Estimated by a model fitted to DFT

According to ML-HSE06, the C_B-Ga_B complex in hexagonal BN has an association energy ((C_B–Ga_B)^0 from C_B^0 + Ga_B^0, energy cost of separating the pair) of 0.33 eV.